Machine-learning estimates for known or invented materials (not calculations):

With ML-r2SCAN+U, we obtain for Ca5Zn10Fe2CoO18 (P2) a hole effective mass mp* of 16.6 mₑ.

Calculations on As4FrIO6 (#191) with ML-r2SCAN+rVV10 yield a hole effective mass mp* of 0.90 mₑ.

With ML-r2SCAN+rVV10, we obtain for Ba2BiS5Sc (#36) a hole effective mass mp* of 1.01 mₑ.

Calculations on P4SbSe3Ti (#212) with ML-r2SCAN+rVV10 yield a hole effective mass mp* of 2.85 mₑ.